Rough figures, taken from calculations and perturbed at random

diamond cubic Si (Fd-3m), S on Si's site next to interstitial O by approximate HSE06 -> ε(+1/0) − E$_{v}$ 0.85 eV
monoclinic zirconium(IV) oxide (P2$_{1}$/c), Ti incorporated on the Zr sublattice next to Hf incorporated on the Zr sublattice by approximate HSE06 -> ε(-1/-2) − E$_{v}$ 4.52 eV
hexagonal lanthanum sesquioxide, Sr incorporated on the La sublattice next to F incorporated on the O sublattice by approximate HSE06 -> ε(+1/0) − E$_{v}$ -0.3 eV
hexagonal gallium mononitride, O incorporated on the N sublattice next to C incorporated on the N sublattice by approximate HSE06 -> ε(+1/0) − E$_{v}$ 1.18 eV